formula	symmetry	system	functional	work function [eV]
NaAg2BPt4Au6	R3m	(01-18) surface	ML-r2SCAN	4.74
LaGa	Pnma	(010) surface	ML-r2SCAN+rVV10	2.76